Approximate values: calculated results with some random noise added.

In this work, the association energy ((Al_In–Hf_In)[+1] from Al_In[0] + Hf_In[+1], positive means attraction) for a hafnium–aluminum defect pair (Hf_In–Al_In) in c-In2O3 at the approximate hybrid DFT (HSE06) level is 0.6 eV.
System: interstitial H next to interstitial H in HfO2 (Pca21); functional: approximate PBE0; association energy ((H_i–H_i)[+2] from H_i[+1] + H_i[+1], positive means attraction): about -0.2 eV.
With the approximate hybrid DFT (HSE06) functional, the association energy ((Al_B–V_B)[−3] from Al_B[0] + V_B[−3], positive means attraction) for a vacancy–aluminum defect pair (V_B–Al_B) in h-BN (remark: Al_B–v_B(-3) has rearranged away from the named sites; Al_B–v_B(-3) may not be converged; v_B(-3) may not be converged; v_B can rearrange into a lower defect) works out to about 2.10 eV.
For a system consisting of an yttrium–indium defect pair (Y_Hf–In_Hf) in m-HfO2, the approximate PBE0 association energy ((In_Hf–Y_Hf)[−2] from In_Hf[−1] + Y_Hf[−1], positive means attraction) is about -0.09 eV.
For an indium–calcium defect pair (In_Ga–Ca_Ga) in GaN, the association energy (n-type limit, EF = Ec, positive means attraction) at the approximate hybrid DFT (HSE06) level of theory is 0.1 eV.
